# Surrogate-model predictions for known or invented materials

At the ML-r²SCAN with HSE06's shift level, non-crystalline S83Te17 (remark: a learned potential made the glass; this method failed a lab check) shows an estimated Tauc gap energy ET of 1.6 eV. At the ML-r²SCAN+rVV10 level, non-crystalline N–H (95 at.% N and 5 at.% H, density 2.406 g/cm³) (remark: a learned potential made the glass) shows a formation energy of 0.0 eV per atom.